Machine-learning estimates for materials that may not exist (not calculations)

[ML-r2SCAN+rVV10] amorphous Si0.53B0.33Ca0.14O1.7 (remark: a learned potential made the glass): E-modulus = 52.4 GPa
[ML-r2SCAN+rVV10] amorphous Al0.89Zr0.08Ta0.03O1.57 (remark: a learned potential made the glass): E-modulus = 159 GPa
[ML-r2SCAN+rVV10] amorphous Ti0.53Al0.47O1.77 (remark: a learned potential made the glass): E-modulus = 142 GPa
[ML-DFT-r2SCAN] amorphous Fe85Ba15 (remark: a learned potential made the glass; the modulus is about 15% above a fully relaxed glass's): E-modulus = 63 GPa
[ML-r2SCAN+rVV10] amorphous Ta0.31Si0.69 (2.560 g/cc) (remark: a learned potential made the glass): E-modulus = 169 GPa
[ML-r2SCAN+rVV10] amorphous hafnium lanthanum germanium oxynitride (La/(Hf+La+Ge) = 0.34, Ge/(Hf+La+Ge) = 0.06, N/(N+O) = 0.13) (remark: a learned potential made the glass): E-modulus = 113 GPa
[ML-r2SCAN+rVV10] amorphous Zr0.9Hf0.06Ge0.04O2 (remark: a learned potential made the glass): E-modulus = 139 GPa
[ML-DFT-r2SCAN] Co0.83Fe0.08B0.09 glass (remark: a learned potential made the glass; the modulus is about 15% above a fully relaxed glass's): E-modulus = 159 GPa
[ML-r2SCAN+rVV10] amorphous Ge0.37P0.3Te0.33 (remark: a learned potential made the glass): E-modulus = 33.8 GPa
[ML-r2SCAN+rVV10] amorphous Hf53La47 oxide (remark: a learned potential made the glass): E-modulus = 106 GPa
[ML-r2SCAN+rVV10] amorphous Si43Te35La22 oxide (remark: a learned potential made the glass): E-modulus = 56 GPa
[ML-r2SCAN+rVV10] amorphous Zr0.59Nb0.31La0.1O2.1 (remark: a learned potential made the glass): E-modulus = 113 GPa